# Neural-network predictions for possibly hypothetical materials (not first-principles results)

ML-DFT (r2SCAN) predicts that a (010)-oriented orthorhombic Ti₂NiO₅ surface (#63) (from the bulk band edges) has an ionisation energy of 6.97 eV.